Machine-learning estimates, not calculations

* P21/m HfS3(001) on F-43m ErNiSb(110): surrogate r2SCAN+rVV10 work of separation 1.22 J m-2
* rhombohedral HgIn(011̄2) deposited on rhombohedral zinc hexafluorostannate (011̄2): surrogate r2SCAN+rVV10 (remark: this method failed a lab check: work of separation) work of separation 0.53 J m-2
* tetragonal copper zinc germanium selenide (101) deposited on tetragonal copper aluminum diselenide (101): surrogate r2SCAN+rVV10 work of separation 1.2 J m-2
* orthorhombic Pd₃S(001) deposited on rutile iridium oxide (110): surrogate r2SCAN+rVV10 work of separation 1.87 J m-2
* trigonal CaMg₂Sb₂(0001) deposited on tetragonal copper aluminum diselenide (110): surrogate r2SCAN+rVV10 work of separation 0.71 J m-2
* R-3m PdCoO2(0001) on Pmn21 Ag3AsS4(010): surrogate r2SCAN+rVV10 (remark: this method failed a lab check: work of separation) work of separation 2.55 J m-2
* orthorhombic SrNbO₃(101) deposited on cubic silicon(100): surrogate r2SCAN+rVV10 (remark: this method failed a lab check: work of separation) work of separation 2.3 J m-2
* Pm-3m NiAl(110) on P2/c GdTaO4(010): surrogate r2SCAN+rVV10 (remark: this method failed a lab check: work of separation) work of separation 0.92 J m-2
* tetragonal molybdenum dioxide (001) deposited on cubic Ta₃Al₂C(100): surrogate r2SCAN+rVV10 work of separation 3.37 J m-2
* Pm-3m AuZn(111) on P6/mmm MgB2(10-11): surrogate r2SCAN+rVV10 work of separation 2.04 J m-2
* Pm-3m SrTl(110) on Pm-3m UO3(100): surrogate r2SCAN+rVV10 (remark: this method failed a lab check: work of separation) work of separation 1.83 J m-2
* tetragonal copper dialuminide (110) deposited on fcc copper(110): surrogate r2SCAN+rVV10 work of separation 3.08 J m-2
* D03 LaMg₃(110) deposited on cubic indium phosphide (110): surrogate r2SCAN+rVV10 (remark: this method failed a lab check: work of separation) work of separation 1.67 J m-2
* C2/c ZnSiO3(110) on Pnnm FeP2(010): surrogate r2SCAN+rVV10 work of separation 1.11 J m-2
* R-3m RbSmS2(0001) on Pm-3m Mg3NF3(100): surrogate r2SCAN+rVV10 work of separation 0.25 J m-2
* Pm-3m TiIr3(100) on R-3m LiPb(10-11): surrogate r2SCAN+rVV10 work of separation 3.29 J m-2